- amorphous Ge29As18Sn6Te47: ML-r²SCAN (remark: a learned potential made the glass) dielectric constant κ (static) 28.0
- amorphous (ZrO2)0.697(TiO2)0.277(Y2O3)0.026: ML-r²SCAN (remark: a learned potential made the glass) dielectric constant κ (static) 24.8
- amorphous B43H41N10C6 (density 1.856 g/cm³): ML-r²SCAN (remark: a learned potential made the glass) dielectric constant κ (static) 6.66
- amorphous Ga63H27B6O4 at 1.809 g/cm³: ML-r²SCAN (remark: a learned potential made the glass) dielectric constant κ (static) 15.1